Machine-learning estimates, not calculations

crystal	theory	work of separation W$_{sep}$ [J/m²]
F-43m InP(110) on R-3m Al4C3(0001)	ML-estimated r2SCAN+rVV10	0.5
hexagonal TiB$_2$(10$\bar{1}$1) with a hexagonal Co(10$\bar{1}$1) overlayer	ML-estimated r2SCAN+rVV10	4.2